At the ML-r²SCAN level, LuAgV2Te4 (P21/m) shows a predicted energy gap of 0.86 eV. According to ML-r2SCAN+rVV10, the (211) surface of cubic AlIrMnV (F-43m) has a surface formation energy of 3.50 J m-2.